Every entry in this file is a machine-learned estimate of what the listed functional would return, not a calculated or measured result. Some random noise has been added.

Surrogate r2SCAN puts the interfacial work of separation for the Cr(110)-on-X2 oxyorthosilicate-type Y2SiO5(001) interface carrying 0.54 ML of N (remark: not checked against measurements) at 0.93 J/m2.
[surrogate r2SCAN+rVV10] The relaxed work of separation (impurity left on the energetically preferred surface) for Al-ended AlB2(0001) (aluminium diboride structure) coated with Al(001), with Cl at 8.6 atoms per nm² at the boundary (remark: this method has passed no lab check, and failed one on pairs that react) is 0.34 J/m2.
Q: What is the surrogate r2SCAN relaxed film-substrate work of separation for LiAlO2(100) (γ-LiAlO2 structure) covered first with Ti at a dose of 8.6e14 cm^-2 and then with NiAl(110) (remark: not checked against measurements)? A: about 1.0 J/m2.
The value we adopt for the surrogate r2SCAN+rVV10 relaxed separation work of the Ta(110)-on-orthorhombic perovskite-type YAlO3(100) interface carrying O at 2/3 monolayer coverage (remark: this method failed a lab check: a work of adhesion's change between two substrates) is 1.7 J/m2.
For Cu(001) on baddeleyite-type ZrO2(-111) with H at 4.5 atoms per nm² trapped beneath the film (remark: this method failed a lab check: a work of adhesion's change between two substrates), surrogate r2SCAN+rVV10 gives the relaxed work of adhesion as 1.3 J/m2.
For the TiN(001)/OsO2(110) (rutile structure) interface with C impurities at 5.0e14 cm⁻² (remark: this method has passed no lab check, and failed one on pairs that react), the surrogate r2SCAN+rVV10 relaxed work of adhesion is 3.24 J/m2.
For Nb(110) on La2O3(0001) (A-type sesquioxide structure) with S at 8.6 atoms per nm² between them (remark: this method failed a lab check: a work of adhesion's change between two substrates), the interfacial work of separation at the surrogate r2SCAN+rVV10 level of theory is 0.6 J/m².
With exchange and correlation described by surrogate r2SCAN, the work of separation for a film of CuAu(101) on TaC(001) (rock salt structure) with S at 1/4 monolayer coverage at the interface (remark: not checked against measurements) is about 0.6 J/m².
The surrogate r2SCAN functional places the work of separation (relaxed, with the impurity staying on whichever surface gives the lower energy) for Tl(0001) on rutile-type MgF2(101) with F at 12.8 atoms per nm² between them (remark: not checked against measurements) at 0.8 J/m2.
At the surrogate r2SCAN+rVV10 level, the relaxed work of separation (impurity left on the energetically preferred surface) for the Cu(111)-on-La2SiO5(100) (X1 oxyorthosilicate structure) interface carrying an amount of C equivalent to 0.28 ML (remark: this method failed a lab check: a work of adhesion's change between two substrates) is 0.93 J/m².
For Ru(0001) deposited over C at a dose of 3.7e14 cm^-2 on tugarinovite-type MoO2(100) (remark: not checked against measurements), surrogate r2SCAN gives the interfacial work of separation as 1.0 J/m2.
Our surrogate r2SCAN estimate of the work of separation after relaxation for the Ag(111)/HfO2(101) (tetragonal zirconia structure) boundary decorated with 8.9 F atoms per square nanometre (remark: not checked against measurements) is about 1.1 J/m².
For Ir(001) on bismite-type Bi2O3(010) with C at a dose of 4.1e14 cm^-2 trapped beneath the film (remark: not checked against measurements), the relaxed work of separation (impurity left on the energetically preferred surface) at the surrogate r2SCAN level of theory is 0.6 J/m².
